Estimated by a model fitted to DFT

Formula, Method, Remark, Work of separation [J/m²]
Li(110) on top of NbSi2(0001) (C40 type), ML-predicted r²SCAN+rVV10, "this method has passed no lab check, and failed one on pairs that react", 2.04
P-3m1 Co2AlSi2(11-20) on Pm-3m LuPd(110), ML-predicted r²SCAN+rVV10, -, 3.26
Nb(110) on TiSi2(111) (C54 structure), ML-predicted r²SCAN+rVV10, "this method has passed no lab check, and failed one on pairs that react", 3.73
La(001) on ZrO2(101) (tetragonal zirconia structure), ML-predicted r²SCAN+rVV10, this method failed a lab check: a work of adhesion's change between two substrates, 1.42
C49 HfGe2(010) with a tetragonal Hf3Ge(100) overlayer, ML-predicted r²SCAN+rVV10, -, 3.57
P4/mmm CuAu(110) on I-42d CuInSe2(101), ML-predicted r²SCAN+rVV10, this method failed a lab check: work of separation, 1.22
Cu3Au(111) on top of ZrC(001) (rock salt type), ML-predicted r²SCAN+rVV10, "this method has passed no lab check, and failed one on pairs that react", 2.18
cubic Cu3NbSe4(110) with a palmierite-type Ba3V2O8(01-12) overlayer, ML-predicted r²SCAN+rVV10, -, 0.9
hexagonal SrAgP(0001) with a rhombohedral MoS2(0001) overlayer, ML-predicted r²SCAN+rVV10, -, 0.83
Pm-3n V3Sb(110) on Fm-3m SrTe(100), ML-predicted r²SCAN+rVV10, this method failed a lab check: work of separation, 1.31
MgCu2-type YPt2(110) with a hexagonal Ru(0001) overlayer, ML-predicted r²SCAN+rVV10, -, 3.68
hexagonal NaO(10-10) with a cubic CsAu(100) overlayer, ML-predicted r²SCAN+rVV10, -, 0.79
trigonal SrSb2O6(10-12) with a tetragonal Hf3Te2(001) overlayer, ML-predicted r²SCAN+rVV10, this method failed a lab check: work of separation, 0.52
rhombohedral PdCoO2(01-12) with a hexagonal Cr2AlC(10-10) overlayer, ML-predicted r²SCAN+rVV10, -, 2.59
tetragonal NiSi3P4(102) with a TiSi2(010) (Cmcm) overlayer, ML-predicted r²SCAN+rVV10, this method failed a lab check: work of separation, 2.45
rhombohedral Sb2Te3(0001) with a zircon GdVO4(100) overlayer, ML-predicted r²SCAN+rVV10, -, 0.28
cubic Li2S(110) with a cubic YPd3(110) overlayer, ML-predicted r²SCAN+rVV10, this method failed a lab check: work of separation, 1.64
hexagonal Hf5Ge3(10-10) with a CsCl-type ErMg(100) overlayer, ML-predicted r²SCAN+rVV10, -, 2.93
orthorhombic LaYO3(110) with a tetragonal Ti3Ge(101) overlayer, ML-predicted r²SCAN+rVV10, this method failed a lab check: work of separation, 2.07
cubic ScB12(111) with a hexagonal close-packed Os(0001) overlayer, ML-predicted r²SCAN+rVV10, -, 5.76
orthorhombic CsCuO(110) with a cubic FeNi3(111) overlayer, ML-predicted r²SCAN+rVV10, this method failed a lab check: work of separation, 0.56
rhombohedral NaRhO2(0001) with a hexagonal GaN(10-10) overlayer, ML-predicted r²SCAN+rVV10, -, 1.17
rhombohedral Sb2Te3(0001) with a cubic InAs(111)A overlayer, ML-predicted r²SCAN+rVV10, -, 0.43
Ti(0001) on Nb2O5(111) (B-type pentoxide structure), ML-predicted r²SCAN+rVV10, this method failed a lab check: a work of adhesion's change between two substrates, 3.82
P63/mmc Nb2GaC(0001) on R-3m Ba3P2O8(01-15), ML-predicted r²SCAN+rVV10, this method failed a lab check: work of separation, 1.32
rhombohedral MgAl2Se4(0001) with a monoclinic Ta2Te3(20-1) overlayer, ML-predicted r²SCAN+rVV10, this method failed a lab check: work of separation, 0.22
I41/amd WB(001) on Fm-3m Pt(100), ML-predicted r²SCAN+rVV10, -, 4.8
hexagonal Tc(10-11) with a tetragonal InBi(102) overlayer, ML-predicted r²SCAN+rVV10, -, 2.54
I-4 ZnGa2Te4(100) on Fdd2 Ba3P4(110), ML-predicted r²SCAN+rVV10, -, 0.83
TiO2(100) (P4_2/mnm) with a β-Co(100) overlayer, ML-predicted r²SCAN+rVV10, this method failed a lab check: work of separation, 1.3
orthorhombic ZrTe5(010) with an orthorhombic YGe3(001) overlayer, ML-predicted r²SCAN+rVV10, -, 0.58
tetragonal SrGa4(101) with a hexagonal Hf2S(0001) overlayer, ML-predicted r²SCAN+rVV10, -, 2.95